At the ML-r2SCAN meta-GGA level, Ca₁₂Si₂GeB₆Au₆ (I-4m2) shows a unscreened plasma energy of free electrons of 1.87 eV.